Properties predicted by machine learning for materials that may not exist.

We ran ML-r²SCAN with HSE06's shift on amorphous titanium-carbon-hydrogen (49 at.% Ti, 37 at.% C and 14 at.% H, 2.102 g/cc) (remark: a learned potential made the glass; this method failed a lab check) and found that its refractive index (633 nm) is 2.68.
When CaAg<sub>2</sub>HfS<sub>4</sub> (I-42m, #121) is calculated with ML-r2SCAN meta-GGA, the index of refraction (n) is 2.31.
We ran ML-r2SCAN meta-GGA on Hf<sub>2</sub>Ni<sub>2</sub>Rh<sub>4</sub>C (I4/mmm, #139) and found that its ε<sub>2</sub> at 1.5 eV excluding the intraband (Drude) term is 28.8.
When Be(BF4)2 (P21/m) is calculated with ML-r²SCAN+rVV10, the phonon cutoff frequency is 1337 cm⁻¹.
We ran ML-r²SCAN+rVV10 with HSE06 band edges on the point defect Te<sub>Be</sub> in Cd<sub>3</sub>BeTe<sub>4</sub> (P-43m, #215) (Δμ at the growth limit of lowest defect ΔH<sub>f</sub>) (remark: further charges may be stable) and found that its formation energy at the VBM for charge state +1 is 0.95 eV.
We ran ML-r²SCAN, of the electrons alone, at long wavelengths on Zn<sub>2</sub>ZrO<sub>4</sub> (Pbam, #55) and found that its birefringence magnitude is 0.087.
When Si<sub>2</sub>Sb<sub>2</sub>Te<sub>8</sub>Pt (P3m1, #156) is calculated with ML-r²SCAN+D4, the net magnetization is 0.000 μB per atom.
When Ti<sub>2</sub>GaLa<sub>4</sub> (Immm, #71) is calculated with ML-r2SCAN meta-GGA, the cohesive energy is 4.08 eV per atom.
We ran ML-r²SCAN shifted to the HSE06 gap on KSnF<sub>4</sub> (P2<sub>1</sub>/c, #14) and found that its direct absorption edge (α = 1 μm⁻¹) is 4.86 eV.
We ran ML-r2SCAN meta-GGA on GdMn<sub>2</sub>B<sub>6</sub> (Pbam, #55) and found that its Debye temp. is 828 K.
We ran ML-r2SCAN meta-GGA on CaCu<sub>4</sub>Ge<sub>12</sub> (Im-3, #204) and found that its ε<sub>2</sub> at 2 eV excluding the intraband (Drude) term is 33.9.
When Cu3TbCa3S6 (Cmcm) is calculated with ML-r²SCAN+rVV10, the E<sub>CB2</sub> − E<sub>CB1</sub> is 0.13 eV.